# Output of a DFT surrogate for materials that may not exist (not first-principles results)

- Br4In2O (space group I4/mmm): ML-r²SCAN bulk modulus 22.5 GPa
- ZnTmRbTe3 (space group Cmcm): ML-r²SCAN bulk modulus 20.2 GPa